{"compound": "non-crystalline Ge29Se14Si26Te31", "method": "ML-r2SCAN+rVV10", "remark": "a learned potential made the glass", "density [g/cm³]": 4.53}
{"compound": "amorphous Y77N23 oxide", "method": "ML-r2SCAN+rVV10", "remark": "a learned potential made the glass", "density [g/cm³]": 5.07}
{"compound": "a-Ga0.6Sb0.3Ti0.1", "method": "ML-r2SCAN+rVV10", "remark": "a learned potential made the glass", "density [g/cm³]": 5.96}
{"compound": "a-B25Fe62Zr13", "method": "ML-DFT-r2SCAN", "remark": "a learned potential made the glass", "density [g/cm³]": 7.08}
{"compound": "amorphous Zr22As34Te44", "method": "ML-r2SCAN+rVV10", "remark": "a learned potential made the glass", "density [g/cm³]": 5.38}
{"compound": "amorphous Fe64P20B16", "method": "ML-DFT-r2SCAN", "remark": "a learned potential made the glass", "density [g/cm³]": 6.74}
{"compound": "non-crystalline SrZrOxNy (Sr:Zr = 95:5, O:N = 78:22)", "method": "ML-r2SCAN+rVV10", "remark": "a learned potential made the glass", "density [g/cm³]": 4.31}
{"compound": "non-crystalline MgLaOxNy (Mg:La = 85:15, O:N = 50:50)", "method": "ML-r2SCAN+rVV10", "remark": "a learned potential made the glass", "density [g/cm³]": 3.61}
{"compound": "non-crystalline Si0.86Hf0.14O2", "method": "ML-r2SCAN+rVV10", "remark": "a learned potential made the glass", "density [g/cm³]": 3.00}
{"compound": "non-crystalline As29Ge13P49Se9", "method": "ML-r2SCAN+rVV10", "remark": "a learned potential made the glass", "density [g/cm³]": 3.83}
{"compound": "non-crystalline Sn0.47Ba0.4Mg0.13O1.47", "method": "ML-r2SCAN+rVV10", "remark": "a learned potential made the glass", "density [g/cm³]": 5.66}
{"compound": "non-crystalline Te0.81Hf0.19O2", "method": "ML-r2SCAN+rVV10", "remark": "a learned potential made the glass", "density [g/cm³]": 6.04}
{"compound": "non-crystalline As19Ge8S4Se69", "method": "ML-r2SCAN+rVV10", "remark": "a learned potential made the glass", "density [g/cm³]": 4.21}
{"compound": "non-crystalline Ba0.42Hf0.28Sn0.18Zn0.12O1.46", "method": "ML-r2SCAN+rVV10", "remark": "a learned potential made the glass", "density [g/cm³]": 6.53}
{"compound": "non-crystalline Si0.62W0.38O2.38", "method": "ML-r2SCAN+rVV10", "remark": "a learned potential made the glass", "density [g/cm³]": 3.69}
{"compound": "non-crystalline Ag15Ge47Te38", "method": "ML-r2SCAN+rVV10", "remark": "a learned potential made the glass", "density [g/cm³]": 6.04}
{"compound": "non-crystalline SiBOxNy (Si:B = 95:5, O:N = 53:47)", "method": "ML-r2SCAN+rVV10", "remark": "a learned potential made the glass", "density [g/cm³]": 2.65}
{"compound": "non-crystalline Si0.48Mg0.33B0.19O1.575", "method": "ML-r2SCAN+rVV10", "remark": "a learned potential made the glass", "density [g/cm³]": 2.49}
{"compound": "non-crystalline Sb39Se25Si36", "method": "ML-r2SCAN+rVV10", "remark": "a learned potential made the glass", "density [g/cm³]": 4.56}
{"compound": "non-crystalline Si0.57Ba0.24Ti0.19O1.76", "method": "ML-r2SCAN+rVV10", "remark": "a learned potential made the glass", "density [g/cm³]": 3.45}
{"compound": "amorphous La9S25Se66", "method": "ML-r2SCAN+rVV10", "remark": "a learned potential made the glass", "density [g/cm³]": 4.02}
{"compound": "non-crystalline ZrAlOxNy (Zr:Al = 74:26, O:N = 55:45)", "method": "ML-r2SCAN+rVV10", "remark": "a learned potential made the glass", "density [g/cm³]": 5.08}
{"compound": "non-crystalline SiMgYOxNy (Si:Mg:Y = 59:35:6, O:N = 45:55)", "method": "ML-r2SCAN+rVV10", "remark": "a learned potential made the glass", "density [g/cm³]": 3.07}
{"compound": "non-crystalline Sb26Se51Sn23", "method": "ML-r2SCAN+rVV10", "remark": "a learned potential made the glass", "density [g/cm³]": 5.49}